Output of a DFT surrogate

AgCSO3F3 in R-3 by ML-r²SCAN => estimated bandgap 3.29 eV
a-FeCoWGe (atomic ratio Fe:Co:W:Ge = 32:26:6:36) by ML-r²SCAN (remark: a learned potential made the glass) => energy of formation from the elements 0.10 eV per atom